# Surrogate-model predictions for materials that may not exist (not first-principles results)

* NaInSn (P63mc): ML-r²SCAN transverse sound velocity 2.01 km s⁻¹
* Ce2N2S (P-3m1): an ML model of an independent-particle absorption spectrum (r2SCAN, shifted to HSE06's gap) birefringence at a wavelength of 589 nm 0.093
* MnRh4Ni3 (Pmmm): ML-r²SCAN plasma frequency along the direction where it is lowest 4.46 eV
* NaLiSc2S4 (C2/m): ML-r²SCAN Debye temperature 473 K
* MgGa4Pt (P4/mmm): ML-r²SCAN real part of the relative permittivity at 633 nm -12.8
* cubic MgAu(111) on hexagonal MoTe2(0001): ML-r2SCAN+rVV10 interface dipole potential step ΔV -0.26 eV
* magnesium germanium nitride (MgGeN2) (I-42d), nitrogen antisite on the germanium site: ML-HSE (remark: further charges may be stable) charge-state transition level (1-/0) under the CBM 0.95 eV
* ZnGaCrO4 (Imma), at 300 K: ML-r2SCAN+U heat-capacity-weighted mean anharmonic linewidth relative to frequency (%) 0.91
* hexagonal Pt2Si3(0001) on ζ-Fe2N-type W2C(111): ML-r2SCAN+rVV10 contact potential 0.11 eV
* Cs4IrO4 (I4/m): ML-r2SCAN shifted to the HSE06 gap direct-transition absorption onset at α = 1 × 10⁴ cm⁻¹ 2.57 eV
* Sr2Ge2Se5 (P21/c), Pt on Se's site: ML-r2SCAN+rVV10 with HSE06 band edges (remark: further charges may be stable) charge-state transition level (1-/0) under the CBM 0.74 eV
* Ta2Si contact on InGaAs2(110): ML-r2SCAN with HSE06 band edges (remark: this method failed a lab check) p-type barrier height 0.66 eV